Values estimated by a neural network for possibly hypothetical materials.

## RaCs2O2 (R-3m, no. 166), oxygen vacancy (Va_O) diffusion, ion charge: -2, path: the easiest
ML-r2SCAN+U+rVV10 on a learned potential's paths results
migration barrier: 0.72 eV

## Cd2YNaS4 (P-3m1, no. 164), interstitial cadmium diffusion, ion charge: 2, path: the easiest
ML-r2SCAN on a learned potential's paths results
migration barrier: 0.54 eV

## Sc3MnC (Pm-3m), Sc migration by the interstitial mechanism, path: the easiest
ML-r2SCAN on a learned potential's paths results
migration barrier: 0.60 eV

## Zr3S2 (P63/mmc), S migration by the vacancy mechanism, path: the easiest
ML-r2SCAN+rVV10 on a learned potential's paths results
migration barrier: 2.74 eV

## CuSm2Ge4O12 (P-1, no. 2), copper vacancy (Va_Cu) diffusion, ion charge: 2, path: the easiest
ML-HSE06 on a learned potential's paths results
migration barrier: 1.80 eV

## C13H14O6 (P-1), C migration by the vacancy mechanism, charge: 2, path: the easiest
ML-HSE06 on a learned potential's paths results
migration barrier: 0.98 eV

## TiInSb (Fddd), In migration by the vacancy mechanism, path: the easiest
ML-r2SCAN on a learned potential's paths results
migration barrier: 0.53 eV

## CuScTe2 (P-4m2), Cu migration by the vacancy mechanism, charge: 1, path: the easiest
ML-r2SCAN+rVV10 on a learned potential's paths results
migration barrier: 0.66 eV

## AlCoSr2O6 (Fm-3m, no. 225), oxygen vacancy (Va_O) diffusion, path: the easiest
ML-r2SCAN on a learned potential's paths results
migration barrier: 1.00 eV

## InMgYSe3 (Cmcm, no. 63), indium vacancy (Va_In) diffusion, ion charge: 1, path: the easiest
ML-HSE06 on a learned potential's paths results
migration barrier: 0.69 eV

## Fe2InLi2KO6 (P-421m, no. 113), potassium vacancy (Va_K) diffusion, ion charge: 1, path: the easiest
ML-r2SCAN on a learned potential's paths results
migration barrier: 0.85 eV

## Pt2YAs (P6222, no. 180), platinum vacancy (Va_Pt) diffusion, path: the easiest
ML-r2SCAN on a learned potential's paths results
migration barrier: 1.11 eV

## Sr7Na2O8 (R-3m, no. 166), oxygen vacancy (Va_O) diffusion, ion charge: -2, path: the easiest
ML-r2SCAN on a learned potential's paths results
migration barrier: 1.54 eV

## GaLi4Na5Cl12 (P-4b2, no. 117), chlorine vacancy (Va_Cl) diffusion, ion charge: -1, path: the easiest
ML-HSE06 on a learned potential's paths results
migration barrier: 0.33 eV

## SiB2 (P6/mmm), B migration by the interstitial mechanism, path: the easiest
ML-r2SCAN on a learned potential's paths results
migration barrier: 0.49 eV

## LiCu7 (Fm-3m), Cu migration by the interstitial mechanism, path: the easiest
ML-r2SCAN on a learned potential's paths results
migration barrier: 0.05 eV